A fitted model's guesses for materials that may not exist:

Compound, Space group, System, Method, Result
Cs3Li2Fe3I9Cl4, P-3m1, -, ML-hybrid DFT (HSE06), reflectance in the transparent region below the gap 0.099
LaCrO4Br, C2/m, -, ML-DFT (r2SCAN), estimated direct band gap 1.31 eV
tantalum oxide nitride (TaON), P2_1/c, Se_i center, "ML-r²SCAN, against HSE06's band edges", "min(E_T − E_V, E_C − E_T) for the deepest defect level 1.26 eV"
Cd3IO5F3, Cmmm, -, ML-DD-r²SCANH with spin-orbit coupling, "bandgap difference (lowest direct − fundamental, DD-r2SCANH) 0.004 eV"
Cu2Zn6Al, C2/m, -, ML-DFT (r2SCAN), Im(ε) at 633 nm 28.4
SrIn6Bi4, P-6m2, -, ML-DFT (r2SCAN), electronic density of states at the Fermi level N(E_F) 0.330 per eV per atom
La3SrIr, Pm-3m, -, ML-DFT (r2SCAN), "ħω_p (intraband, unscreened) 3.01 eV"
Se6Bi3P, P2_1/c, -, ML-r²SCAN+rVV10, elastic stiffness C13 22 GPa
CsBr2, Pnna, -, ML-r²SCAN+rVV10, energy separation between the two lowest conduction bands 0.02 eV
MgIn2Te2Se2, C2, -, ML-r²SCAN+rVV10 and r²SCAN, maximum k_t² 1.05 %
FeZrF7, P4_2/n, -, ML-r²SCAN+U, A_U 2.11
YSnTaO6, P312, -, ML-hybrid DFT (HSE06), estimated band gap including spin-orbit coupling 4.97 eV